## Sr3O2Cl2 (C2/m)
ML-r²SCAN+rVV10 results
electron effective mass: 0.5 m_e

## C10H7BrN2O2 (P21, No. 4)
ML-r²SCAN+rVV10 results
electron effective mass: 7 m_e

## Rb2Pt (Fm-3m)
ML-DFT (r2SCAN) results
electron effective mass: 0.5 m_e

## Rb2ZnCl2F2 (I4/mmm)
ML-r²SCAN+rVV10 results
electron effective mass: 0.5 m_e

## K2 Li1 P2 Sc1 (Ibam, No. 72)
ML-r²SCAN+rVV10 results
electron effective mass: 1.6 m_e

## As7 Ga2 Li1 Si2 Sn1 Sr1 (P21, No. 4)
ML-r²SCAN+rVV10 results
electron effective mass: 0.3 m_e

## Br3 Gd4 I1 O16 Sc8 (Aea2, No. 41)
ML-DFT (r2SCAN) results
electron effective mass: 3 m_e

## Cs9 K6 O20 Rb5 Sn5 (P-1, No. 2)
ML-DFT (r2SCAN) results
electron effective mass: 0.4 m_e

## Ba2SrLi2Ag2GeS8 (P21)
ML-r²SCAN, over all directions results
electron effective mass: 0.8 m_e

## Ce1 Cl1 O4 V1 (C2/m, No. 12)
ML-r²SCAN+U results
electron effective mass: 27 m_e

## Ge1 Li2 Mn4 O16 Ti3 (P1, No. 1)
ML-r²SCAN+U results
electron effective mass: 3 m_e

## Ca1 F6 Rb1 (R3, No. 146)
ML-DFT (r2SCAN) results
electron effective mass: 18 m_e

## C20H20Pd5N6O14 (P-1, No. 2)
ML-r²SCAN+rVV10 results
electron effective mass: 6 m_e

## Ba4Sn3TiO12 (I4mm)
ML-DFT (r2SCAN) results
electron effective mass: 0.4 m_e

## Ag1 Cl1 H6 S2 Se1 (P21/c, No. 14)
ML-r²SCAN+rVV10 results
electron effective mass: 0.6 m_e

## Mn5 O32 Rb10 Te3 V4 (Pnnm, No. 58)
ML-r²SCAN+U results
electron effective mass: 7 m_e

## K2 Np1 S1 Se6 Y1 (P-1, No. 2)
ML-r²SCAN+rVV10 results
electron effective mass: 5 m_e

## In2OSeF2 (F-43m)
ML-DFT (r2SCAN) results
electron effective mass: 0.20 m_e

## C1 Ca1 O7 P1 Rb3 (P-1, No. 2)
ML-DFT (r2SCAN) results
electron effective mass: 0.6 m_e

## B1 F2 Li1 Mg2 O3 (C2, No. 5)
ML-DFT (r2SCAN) results
electron effective mass: 0.6 m_e

## Cl12 Os1 Se2 (Fdd2, No. 43)
ML-r²SCAN+rVV10 results
electron effective mass: 15 m_e

## Ba3 I2 O5 Re1 (Cmcm, No. 63)
ML-DFT (r2SCAN) results
electron effective mass: 9 m_e

## Co1 Cu1 La2 O6 (P-1, No. 2)
ML-r²SCAN+U results
electron effective mass: 1.2 m_e

## Ba2 Hf1 N6 P2 (R-3m, No. 166)
ML-DFT (r2SCAN) results
electron effective mass: 0.6 m_e

## Bi1 Ce2 Pr1 S12 Tl6 Y2 (I-4, No. 82)
ML-r²SCAN+rVV10 results
electron effective mass: 1.5 m_e

## C2 Cs2 O6 Pt1 (C2/m, No. 12)
ML-DFT (r2SCAN) results
electron effective mass: 1.1 m_e

## Ba2SSe2 (I4/mmm)
ML-r²SCAN+rVV10 results
electron effective mass: 0.5 m_e

## C2 Li1 O6 Sc1 (R-3, No. 148)
ML-r²SCAN+U results
electron effective mass: 2.1 m_e

## Cl2 Cs1 F23 Pu3 Rb4 (I-4, No. 82)
ML-DFT (r2SCAN) results
electron effective mass: 40 m_e

## Bi1 Li2 Rb1 (Pmmn, No. 59)
ML-r²SCAN+rVV10 results
electron effective mass: 0.15 m_e

## C4H12ClN (P4/nmm, No. 129)
ML-r²SCAN+rVV10 results
electron effective mass: 1.0 m_e

## C11H15N3OS (P-1, No. 2)
ML-r²SCAN+rVV10 results
electron effective mass: 6 m_e